Machine-learning estimates, not calculations

cubic Nb3Ge(110)/cubic Pd16S7(110) interface / estimated r2SCAN+rVV10 / ideal work of separation 4.53 J m⁻²
trigonal AgScSe2(10-10)/hexagonal ZnO(0001)B interface / estimated r2SCAN+rVV10 / ideal work of separation 0.97 J m⁻²